Y6CrNi3Pd14Au4 [R-3m] | ML-DFT (r2SCAN) | plasma frequency ω_p: 2.61 eV
H3K2O8PSe [Pc], neutral oxygen vacancy (V_O), O-rich | ML-DFT (r2SCAN) | formation energy: 1.35 eV
hexagonal PbI2(0001) [4H polytype]/cubic GaAs(111)A junction, lattice match 3 | ML-r2SCAN+rVV10 with HSE06 band edges | valence band offset ΔE_v (positive if lower in GaAs): -2.22 eV
Y2In on InAlP2(110) | ML-r2SCAN with HSE06 band edges (remark: this method failed a lab check) | electron Schottky barrier: 0.83 eV
Au2MnSSe3Sn [Cm], (010) face | ML-r2SCAN+rVV10 | ionisation energy: 5.75 eV
amorphous La56Sr31Si13 oxide | ML-hybrid DFT (HSE06) (remark: a learned potential made the glass) | estimated band gap including tail states: 4.67 eV
La(001) on top of Hf-terminated SrHfO3(101) | ML-r2SCAN+rVV10 with HSE06 band edges | electron Schottky barrier: 1.00 eV
germanium-arsenic-antimony-sulfur glass (6 at.% Ge, 18 at.% As, 2 at.% Sb and 74 at.% S) | an ML model of a learned potential | ρ_mass: 2.59 g/cc